Estimates for ideal, clean interfaces

Compound & Functional & Remark & W$_{sep}$ [J/m²] \\
\hline
cubic C(111)/t-ZrO$_2$(100) & ML-r2SCAN+rVV10 & - & 0.55 \\
Mo$_2$C(101)/CaAgP(10-10) & ML-r2SCAN+rVV10 & this method failed a lab check: work of separation & 2.93 \\
Fe(110) on a Ti$_2$N(101) substrate & ML-r2SCAN+rVV10 & this method has passed no lab check, and failed one on pairs that react & 3.42 \\
Fm-3m Cu(100) on Ibam SiSe2(110) & ML-r2SCAN+rVV10 & this method failed a lab check: work of separation & 0.59 \\
Bi$_3$Se$_4$(0001)/Ba$_3$SnO(111) & ML-r2SCAN+rVV10 & - & 1.59 \\
I4/mmm Ba2HfS4(001) on P63/mmc InSe(0001) & ML-r2SCAN+rVV10 & - & 0.3 \\
LaCd(110)/Si(111) & ML-r2SCAN+rVV10 & this method failed a lab check: work of separation & 2.67 \\
Pnnm InS(100) on R-3m LaCuO2(01-12) & ML-r2SCAN+rVV10 & - & 0.5 \\
Cu(111) on a Si-terminated RuSi(111) substrate & ML-r2SCAN+rVV10 & this method has passed no lab check, and failed one on pairs that react & 3.16 \\
Fm-3m LaMg3(110) on I-42d CdSnAs2(110) & ML-r2SCAN+rVV10 & this method failed a lab check: work of separation & 1.69 \\
Pd$_3$S(110)/Pd(111) & ML-r2SCAN+rVV10 & - & 2.83 \\
Ti$_2$GaN(0001)/Ti$_3$O(0001) & ML-r2SCAN+rVV10 & - & 4.78 \\